Surrogate-model predictions

We ran estimated HSE06 on the oxygen self-interstitial complexed with substitutional iron on the hafnium site in baddeleyite-type HfO2 (remark: shallow levels aren't counted) and found that its (+/0) donor level below the conduction band is 4.65 eV.